ML-r2SCAN with HSE06's shift gives amorphous Ti46Nb36W11Fe7 oxide (remark: a learned potential made the glass; this method failed a lab check) an estimated Tauc gap of 3.99 eV.
ML-r2SCAN with HSE06's shift predicts that amorphous niobium lanthanum oxide (Nb$_{0.5}$La$_{0.5}$O$_{2}$) (remark: a learned potential made the glass; this method failed a lab check) has an estimated Tauc gap of 4.62 eV.
ML-r2SCAN with HSE06's shift gives amorphous Sb35Te43Se22 (remark: a learned potential made the glass; this method failed a lab check) an estimated Tauc gap of 0.79 eV.
ML-r2SCAN with HSE06's shift predicts that a-Si$_{23.3}$Sn$_{11.5}$O$_{56.8}$N$_{8.5}$ (remark: a learned potential made the glass; this method failed a lab check) has an estimated Tauc gap of 3.91 eV.
ML-r2SCAN with HSE06's shift gives a-Zr$_{20.9}$Sc$_{20.1}$O$_{33}$N$_{26}$ (remark: a learned potential made the glass; this method failed a lab check) an estimated Tauc gap of 3.19 eV.
ML-r2SCAN with HSE06's shift predicts that amorphous hafnium lutetium titanium oxide (Hf$_{0.52}$Lu$_{0.35}$Ti$_{0.13}$O$_{1.825}$) (remark: a learned potential made the glass; this method failed a lab check) has an estimated Tauc gap of 4.41 eV.
ML-r2SCAN with HSE06's shift gives amorphous aluminum hafnium zirconium oxide (Al$_{0.55}$Hf$_{0.27}$Zr$_{0.18}$O$_{1.725}$) (remark: a learned potential made the glass; this method failed a lab check) an estimated Tauc gap of 5.55 eV.
ML-r2SCAN with HSE06's shift predicts that amorphous Hf75Nb13Mo12 oxynitride with 10% N (remark: a learned potential made the glass; this method failed a lab check) has an estimated Tauc gap of 3.65 eV.